Estimates from a network trained on simulations for known or invented materials:

[ML-DFT-r2SCAN] amorphous SiO2/HfO2 with a mixed-oxide dipole layer (75% B, 25% Th) (remark: a learned potential made the glass; this method failed a lab check; the HfO2 is largely crystalline): threshold voltage shift = -0.261 V
[ML-r²SCAN+rVV10 with HSE06 band edges] TiN(100) (Fm-3m)/AlAs(110) (F-43m) (remark: this method failed a lab check): Schottky barrier to the conduction band = 0.95 eV
[ML-DFT-r2SCAN] Cu2PbSe4 (I-42m, No. 121): predicted band gap E_g = 0.00 eV
[ML-GW (G₀W₀@r²SCAN)] Be4SeTe3 (P-43m): predicted band gap E_g = 3.27 eV
[ML-DFT-HSE06] TiO2 (titanium(IV) oxide) (P2_1/c, No. 14), point defect Al_Ti (remark: further charges may be stable): acceptor ionization energy (0/−1) = 0.58 eV
[ML-DFT-r2SCAN] ScSb2 on α-Ga2O3(0001): γ_int = -2.54 J/m²
[ML-r²SCAN+rVV10] Ru(10-10) contact to 1L-arsenene: W_ad (unrelaxed) = 3.56 J/m²
[ML-DFT-HSE06] O8Te3W (Ia-3, No. 206): electronic dielectric constant = 4.83
[ML-DFT-HSE06] H18C18SN4 (P2_1/c, No. 14), point defect V_H (remark: further charges may be stable): trap level E_t − E_v (+1/0) = 0.59 eV
[ML-r²SCAN+U] KMn4OF8 (P-1) (remark: without LO-TO splitting): highest phonon wavenumber at q = 0 (without LO–TO splitting) = 582 cm-1
[ML-DFT-r2SCAN] Ba8CuNi2 (C2/m, No. 12): ħω_p = 1.54 eV
[ML-r²SCAN with HSE06 band edges] K2O8RbTbV2 (P-3m1, No. 164), point defect Vac_Tb (remark: further charges may be stable; 4f levels left out): acceptor ionization energy (0/−1) = 1.70 eV
[ML-DFT-HSE06] RbIr2CaGe2Si2 (P212121): predicted band gap E_g = 0.00 eV
[ML-r²SCAN+rVV10] ZrTe2 contact to 1L-α-In2Se3 (tetrahedral In down): W_ad (unrelaxed) = 0.26 J/m²
[ML-r²SCAN on a learned potential's paths] SrGa2O4 (strontium gallate) (P2_1/c, No. 14), gallium diffusion via vacancies, ion charge: 1, path: the easiest: migration energy = 1.40 eV
[ML-DFT-HSE06] Cs4InO12U3 (I4/mmm, No. 139): predicted band gap E_g = 3.42 eV
[ML-DFT-r2SCAN] AlN (F-43m), (110) surface: ionization potential = 5.87 eV
[ML-DFT-r2SCAN] B2Mg4Nb5 (P3m1, No. 156): enthalpy of formation = -0.20 eV/atom
[ML-r²SCAN+rVV10] Ni(100) (Fm-3m)/BP(110) (F-43m) stack (remark: this method failed a lab check): ideal work of separation (W_sep) = 3.63 J/m²
[ML-DFT-r2SCAN] Au3Li2Y3 (P6_3/mcm, No. 193): predicted band gap E_g = 0.00 eV
[ML-r²SCAN+rVV10 with HSE06 band edges] MgV2O6(001) (C2/m) on BaCO3(001) (Pnma), coincidence cell 4: valence band offset of MgV2O6 with respect to BaCO3 = -0.44 eV
[ML-r²SCAN+rVV10] PbZrO3(100) (Pbam)/HgCdTe2(001) (P-4m2) [zincblende (100)] stack (remark: this method failed a lab check): ideal work of separation (W_sep) = 0.43 J/m²
[ML-DFT-PBEsol] ZrIr5Al (P4/mmm): enthalpy of formation = -0.53 eV/atom
[ML-DFT-r2SCAN] Pt4Bi3Te5 (R3): shear elastic modulus = 36.0 GPa
[ML-r²SCAN with HSE06 band edges] Fe on β-Ga2O3(100) (remark: this method failed a lab check): Schottky barrier to the conduction band = 0.34 eV
[ML-DFT-r2SCAN] La3N6TaZr2 (C2/m, No. 12): ħω_p = 4.92 eV
[ML-r²SCANh] As4Ge3 (P-43m, No. 215) (remark: without LO-TO splitting): highest phonon wavenumber at q = 0 (without LO–TO splitting) = 283 cm-1
[ML-DFT-r2SCAN] CaY2PtO6 (P21/c) (remark: without LO-TO splitting): highest phonon wavenumber at q = 0 (without LO–TO splitting) = 648 cm-1
[ML-r²SCAN+rVV10] amorphous aluminum hafnium tantalum oxide (Hf/(Al+Hf+Ta) = 0.1, Ta/(Al+Hf+Ta) = 0.06) (remark: a learned potential made the glass): density (d) = 4.47 g/cm^3
[ML-DFT-r2SCAN] F7Rb3Th (110) (P4_2/mnm, No. 136): γ_surf = 0.27 J/m²
[ML-DFT-r2SCAN] amorphous SiO2/HfO2 with a mixed-oxide dipole layer (50% Cs, 50% Rb) (remark: a learned potential made the glass; this method failed a lab check; the HfO2 is largely crystalline): threshold voltage shift = -2.149 V
[ML-DFT-r2SCAN] a-Sn–As–Sb–Te (13 at.% Sn, 22 at.% As, 7 at.% Sb and 58 at.% Te) (remark: a learned potential made the glass): static relative permittivity ε_r = 36.6